These calculated values have been blurred a little, so none is exact

- germanium in Fd$\bar{3}$m, Mo interstitial migration, diamond-cubic, 1+ charge state, unpaired electrons: 1: approximate DFT-HSE06 (remark: The search reached its limit of time before it had tried every likely hop, so a lower path is likelier than usual; The program warned of excitonic_instability at the lowest form or on the highest hop, so an electronic state may not be the lowest; If the spin changes on the way, to 3 unpaired electrons, the barrier in r2SCAN could be as low as 0.68 eV; If the spin changes on the way, to 5 unpaired electrons, the barrier in r2SCAN in the smaller cell could be as low as 0.83 eV) migration barrier (in all three dimensions) 1.02 eV
- gold in Fm$\bar{3}$m, vacancy-mediated Nb diffusion on the Au sublattice, fcc: approximate DFT-r2SCAN migration barrier (in all three dimensions) 1.48 eV
- GaN in P63mc, Pd migration by the interstitial mechanism, wurtzite, charge +2, unpaired electrons: 2: approximate DFT-HSE06 (remark: If the spin changes on the way, to 0 unpaired electrons, the barrier in r2SCAN could be as low as 0.41 eV; If the spin changes on the way, to 0 unpaired electrons, the barrier in HSE06 could be as low as 0.44 eV) migration barrier (within the (0 0 1) plane) 0.01 eV
- germanium oxide in P4$_2$/mnm, Fe interstitial migration, rutile, 2+ charge state: approximate DFT-r2SCAN (remark: At the highest saddle the closed shell isn't the lowest electronic state; If the spin changes on the way, to 4 unpaired electrons, the barrier in r2SCAN could be as low as 0.62 eV; If the spin changes on the way, to 2 unpaired electrons, the barrier in r2SCAN in the smaller cell could be as low as 1.18 eV) migration barrier (along [0 0 1]) 2.99 eV
- elemental silicon in Fd$\bar{3}$m, W interstitial migration, diamond-cubic, neutral charge state: approximate DFT-r2SCAN (remark: At the highest saddle the closed shell isn't the lowest electronic state; If the spin changes on the way, to 2 unpaired electrons, the barrier in r2SCAN could be as low as 2.33 eV; If the spin changes on the way, to 2 unpaired electrons, the barrier in HSE06 could be as low as 2.27 eV; If the spin changes on the way, to 4 unpaired electrons, the barrier in r2SCAN in the smaller cell could be as low as 2.49 eV) migration barrier (in all three dimensions) 2.23 eV
- Ga2O3 in C2/m, Ni migration by the interstitial mechanism, β-phase, charge +1, unpaired electrons: 1: approximate DFT-r2SCAN migration barrier (along [0 1 0]) 0.13 eV
- Y3Al5O12 in Ia-3d, Cl migration by the interstitial mechanism, garnet, charge +1: approximate DFT-r2SCAN migration barrier (in all three dimensions) 0.86 eV
- ZnTe in F-43m, Si migration by the interstitial mechanism, zinc-blende, charge +2: approximate DFT-r2SCAN migration barrier (in all three dimensions) 1.05 eV
- Ag in Fm-3m, Mn migration by the vacancy mechanism, fcc, on Ag's site, paired with a vacancy of Ag: approximate DFT-r2SCAN migration barrier (in all three dimensions) 0.77 eV
- zinc(II) sulfide in F$\bar{4}$3m, Al interstitial migration, zinc-blende, 1+ charge state: approximate DFT-r2SCAN migration barrier (in all three dimensions) 1.28 eV
- trisilicon tetranitride in P6$_3$/m, Al interstitial migration, β-phase, 3+ charge state: approximate DFT-r2SCAN migration barrier (along [0 0 1]) 0.68 eV
- cobalt metal in P6$_3$/mmc, He interstitial migration, hcp: approximate DFT-r2SCAN migration barrier (in all three dimensions) 0.34 eV
- SnO2 in P42/mnm, Nb migration by the vacancy mechanism, rutile, on Sn's site, paired with a vacancy of Sn, charge -3: approximate DFT-r2SCAN migration barrier (along [0 0 1]) 4.15 eV
- SiGe in F$\bar{4}$3m, vanadium interstitial migration, ordered zinc-blende, neutral charge state, unpaired electrons: 1: approximate DFT-HSE06 (remark: If the spin changes on the way, to 5 unpaired electrons, the barrier in r2SCAN could be as low as 0.89 eV; If the spin changes on the way, to 5 unpaired electrons, the barrier in HSE06 could be as low as 0.68 eV; If the spin changes on the way, to 3 unpaired electrons, the barrier in r2SCAN could be as low as 1.07 eV; If the spin changes on the way, to 3 unpaired electrons, the barrier in HSE06 could be as low as 0.86 eV) migration barrier (in all three dimensions) 1.64 eV
- titanium mononitride in Fm$\bar{3}$m, vacancy-mediated S diffusion on the N sublattice, rock-salt: approximate DFT-r2SCAN migration barrier (in all three dimensions) 4.17 eV
- zinc(II) selenide in F$\bar{4}$3m, Cu interstitial migration, zinc-blende, 1+ charge state: approximate DFT-r2SCAN migration barrier (in all three dimensions) 0.03 eV
- InGaAs$_2$ in P$\bar{4}$m2, Pt interstitial migration, ordered zinc-blende, 1+ charge state, unpaired electrons: 1: approximate DFT-HSE06 (remark: The search reached its limit of time before it had tried every likely hop, so a lower path is likelier than usual) migration barrier (at least along [1 -1 0]) 1.01 eV
- zirconium oxide in P2$_1$/c, Co interstitial migration, monoclinic, 3+ charge state, unpaired electrons: 2: approximate DFT-r2SCAN (remark: If the spin changes on the way, to 4 unpaired electrons, the barrier in r2SCAN could be as low as 2.93 eV) migration barrier (within the (1 0 0) plane) 3.23 eV
- Sc2O3 in Ia-3, Pt migration by the interstitial mechanism, bixbyite, charge +2: approximate DFT-HSE06 migration barrier (in all three dimensions) 1.55 eV
- YOF in R-3m, P migration by the interstitial mechanism, rhombohedral, charge +5: approximate DFT-HSE06 (remark: r2SCAN's barrier changed by -0.77 eV from the smaller supercell to the larger, so it may not be converged in the cell's size; In r2SCAN another form that isn't compact lies up to 0.1 eV below the one that the barrier counts from; In r2SCAN the search met a form with two or more host atoms on other elements' sites, 4.0 eV under the path's top; The r2SCAN search in 96 sites also met a path whose top is at only about 1.8 eV; The lowest form's or the saddle's largest moves, in the smaller cell and then in HSE06, add up to over 0.8 Å, so HSE06's value is less sure) migration barrier (within the (0 0 1) plane) 2.14 eV
- silicon dioxide in P3$_2$21, vacancy-mediated N diffusion on the O sublattice, α-quartz, 1+ charge state: approximate DFT-r2SCAN (remark: r2SCAN's barrier changed by -0.33 eV from the smaller supercell to the larger, so it may not be converged in the cell's size; In r2SCAN a form with the empty site further from the guest, or the host further rearranged, lies up to 1.1 eV below the lowest compact form; The r2SCAN search in 72 sites also met a path whose top is at only about 3.4 eV) migration barrier (in all three dimensions) 4.49 eV
- Si2N2O in Cmc21, Fe migration by the interstitial mechanism, orthorhombic, charge 0, unpaired electrons: 2: approximate DFT-HSE06 migration barrier (along [0 0 1]) 0.09 eV
- titania in P4$_2$/mnm, Ru interstitial migration, rutile, 2+ charge state: approximate DFT-r2SCAN (remark: The test that the top is a first-order saddle didn't settle) migration barrier (along [0 0 1]) 2.48 eV
- hafnium dioxide in Pca2$_1$, Pd interstitial migration, polar orthorhombic, neutral charge state: approximate DFT-HSE06 migration barrier (along [0 0 1]) 1.19 eV